These calculated values have been blurred a little, so none is exact.

The electron injection barrier obtained with approximate r2SCAN+rVV10 with HSE06 band edges for I41/amd Sn(101) on P-3m1 AgScSe2(10-10) (remark: this method failed a lab check: a barrier's change between two metals on one substrate) is about 0.36 eV.
The approximate HSE06 value of the ε(+/0) − E_v for the H_i–V_Si center in zinc-blende Si0.5Ge0.5 (atomically ordered alloy) is 0.14 eV.
Approximate r2SCAN+rVV10 with HSE06 band edges | a hexagonal PdTe(10-10)/hexagonal InGaO3(11-20) stack (remark: this method failed a lab check: a barrier's change between two metals on one substrate) | electron injection barrier | 1.28 eV
With the approximate HSE06 functional, the partitioning energy (bulk Al0.25Ga0.75N minus bulk GaN) for tin sitting on aluminum or gallium sites where the Al0.25Ga0.75N layer meets the underlying GaN(0001) (2.85×10¹⁴ atoms/cm²) works out to 0.2 eV.
The approximate HSE06 prediction for the migration energy along [0 0 1] of migration of the Al interstitial in α-quartz SiO2 (P3_221, charge state +1) is about 1.06 eV.
Density functional theory with approximate r2SCAN puts the E_b (Si_Hf⁰ + Si_Hf⁺ → (Si_Hf–Si_Hf)⁺, positive = bound) for the Si_Hf–Si_Hf center in monoclinic HfO2 (P2_1/c) at 1.4 eV.
Property: E_b (neutral pair from neutral constituents, positive = bound); system: interstitial F next to interstitial O in diamond-cubic Ge (Fd-3m); approximate HSE06 value: about 0.36 eV.
In this work, the segregation energy at the most favorable site for Rh in the Pd matrix (T = 900 K) at the approximate r2SCAN level is about -0.2 eV.
For a system consisting of SnS monolayer/Ti(0001) (remark: the sheet didn't stay whole), the approximate r2SCAN+rVV10 unrelaxed work of adhesion is 4.63 J m⁻².
For N on O's site next to Nb on Hf's site in monoclinic HfO2 (P21/c) (remark: N_O–Nb_Hf(+6) may not be converged; N_O(+5) may not be converged), we find the approximate PBE0 E_b (N_O⁵⁺ + Nb_Hf⁺ → (N_O–Nb_Hf)⁶⁺, positive = bound) to be -1.25 eV.
Within approximate PBE0, the E_b (La_Hf⁻ + Si_Hf⁺ → (La_Hf–Si_Hf)⁰, positive = bound) for La on Hf's site next to Si on Hf's site in HfSiO4 (I41/amd) comes to about 0.61 eV.
